We used a machine-learned model to estimate what the named method would give for every value below; these are not calculations or measurements. Some random noise has been added.

For interstitial Mn at an interface site in the Nb5Si3/SiGe(001) stack (remark: an idealized interface), the ML-estimated r2SCAN interface segregation energy (referenced to the dopant inside the semiconductor, negative if the best interface site attracts it) is about -3.29 eV.
In this work, the interfacial work of separation for Ag(111) on C40-type VSi2(11-21) with 5.7e14 Mn atoms per square centimetre where the two meet (remark: not checked against measurements) at the ML-estimated r2SCAN level is 1.8 J/m².
Entry for the dopant-decorated vacancy Mg2V in Si (Fd-3m) with the Co_i defect attached (remark: all defects neutral): ML-estimated HSE06 incremental interstitial binding energy = 2.42 eV.
For reference, the ML-estimated r2SCAN solute segregation energy (energy with the dopant at its preferred interface site less that with it in the semiconductor) for the LaSi2/SiGe(110) heterointerface hosting interstitial Hf (remark: an idealized interface) is -2.69 eV.
What does ML-estimated r2SCAN give for the segregation energy of Fe3Si (D03) on SiGe(110) with Cu at an interstitial site at the interface (remark: an idealized interface)? -2.2 eV.
Turning to quartz-type SiO2(0001) coated with Co(0001), with 3.2e14 atoms/cm² of F at the boundary (remark: this method failed a lab check: a work of adhesion's change between two substrates), the ML-estimated r2SCAN+rVV10 interfacial work of separation amounts to 0.5 J/m².
When the nearest-neighbour configuration of the Sc_i defect and La on the Ge sublattice in SiGe, ordered as zinc blende (the real alloy is random) is treated with ML-estimated HSE06, the association energy (energy released on pairing, with all species neutral) is about 2.8 eV.
If ML-estimated r2SCAN+rVV10 is used for WO3(010) (monoclinic tungsten trioxide structure) covered first with P at 5.4 atoms per nm² and then with Pt(001) (remark: this method failed a lab check: a work of adhesion's change between two substrates), the resulting separation energy per unit area (after relaxation, impurity kept on the side that minimizes the energy) is about 0.62 J/m2.
The value we adopt for the ML-estimated HSE06 neutral-state binding energy of the nearest-neighbour configuration of the Ti_Ge substitutional defect and one La atom in place of a host Ge atom in Ge is 1.8 eV.
Applied to S on the Si sublattice located at the Si(001)/amorphous Nb2O5 boundary (remark: an idealized interface; a learned potential made the glass), ML-estimated r2SCAN gives the dopant segregation energy as about -2.7 eV.
